Calculated results with some random noise added

HfZrO4 in Pc, C on O's site next to F on O's site, an ordered alloy
functional: approximate HSE06
ε(-1/-2) above the valence band maximum: 5.55 eV

zinc-blende CdTe, first-neighbour pair formed by an empty Cd lattice site and a single P atom replacing Te
functional: approximate HSE06
remark: P_Te–v_Cd(+3) can rearrange into a lower defect; the host may rearrange around P_Te–v_Cd(+1); P_Te–v_Cd can rearrange into a lower defect
transition level above valence band (+3/+1): -0.28 eV

zinc-blende GaAs, As_Ga-Te_As complex
functional: approximate HSE06
transition level for +1/0 relative to the VBM: 1.25 eV

rhombohedral LaAlO3, Si atom occupying an Al site paired with a V_O vacancy
functional: approximate HSE06
+3/+2 level, VBM-referenced: 3.93 eV